Surrogate-model predictions

estimated HSE06 hybrid DFT run on diamond-cubic Ge in Fd-3m, Si on Ge's site next to interstitial C finished: binding energy of the complex ((Si_Ge-Cᵢ)[+] formed from Si_Ge[0] + Cᵢ[+], isolated defects minus complex) = 0.39 eV
ML-HSE06 hybrid DFT run on 2H-MoS₂ in P6₃/mmc, hexagonal, beryllium-on-molybdenum substitution paired with a lanthanum-on-molybdenum substitution (Be_Mo–La_Mo) finished: binding energy of the complex ((Be_Mo-La_Mo)[−] formed from Be_Mo[0] + La_Mo[−], isolated defects minus complex) = 1.53 eV
estimated HSE06 hybrid DFT run on zinc-blende InP in F4̄3m, cubic, cadmium-on-indium substitution paired with a gallium-on-phosphorus substitution (Cd_In–Ga_P) (remark: shallow levels aren't counted) finished: charge-state transition level (−/2−) referenced to the VBM = 1.26 eV
estimated r2SCAN meta-GGA run on θ-Al₂O₃, migration of the Ba_Al–V_Al pair, 4- charge state finished: migration barrier = 3.01 eV
estimated HSE06 hybrid DFT run on HfSiO4 in I41/amd, Sr on Si's site next to interstitial Cl (remark: shallow levels aren't counted) finished: charge-state transition level (2−/3−) under the CBM = 2.41 eV
estimated HSE06 hybrid DFT run on MgO in Fm-3m, Zr on Mg's site next to interstitial Co finished: binding energy of the complex (EF at the VBM, isolated defects minus complex) = -2.34 eV
ML-HSE06 hybrid DFT run on 4H-SiC, scandium-on-carbon substitution paired with a scandium-on-carbon substitution (Sc_C–Sc_C) finished: binding energy of the complex (EF at the VBM, isolated defects minus complex) = 0.36 eV
estimated HSE06 hybrid DFT run on fluorite CeO2, pair made of a substitutional Fe impurity at the Ce site and interstitial Li (remark: shallow levels aren't counted) finished: charge-state transition level (−/2−) referenced to the VBM = 3.21 eV
ML-predicted HSE06 hybrid DFT run on polar orthorhombic HfO₂, migration of the P_O–V_O pair, 3+ charge state finished: migration barrier = 1.72 eV
ML-predicted HSE06 hybrid DFT run on monoclinic ZrO2 in P21/c, Sc on Zr's site next to interstitial C (remark: shallow levels aren't counted) finished: charge-state transition level (3+/0) referenced to the VBM = 3.07 eV
ML-estimated r2SCAN meta-GGA run on wurtzite BeO, interstitial chromium diffusion, 1+ charge state finished: migration barrier = 1.47 eV
surrogate HSE06 hybrid DFT run on In2O3 in Ia-3, Mn migration by the interstitial mechanism, bixbyite, charge +4 finished: migration barrier = 1.48 eV